These calculated values have been blurred a little, so none is exact

In at a site normally held by Si paired with the Ga_Si substitutional defect at nearest-neighbour distance in silicon was studied in approximate HSE06, where its charge-conserving binding energy for Ga_Si(-1) + In_Si(0) → Ga_Si–In_Si(-1) equals 0.43 eV.
The first-neighbour pair formed by C on the Ga sublattice and the Sc_Ga substitutional defect in wurtzite GaN was studied in approximate HSE06, where its charge-neutral pair binding energy equals 0.15 eV.
The nearest-neighbour configuration of a single Sn atom replacing Hf and an extra Li atom between lattice sites in monoclinic HfO2 was studied in approximate HSE06, where its binding energy (positive if they attract) (Fermi level at the host's own trapped hole's level) equals 0.01 eV.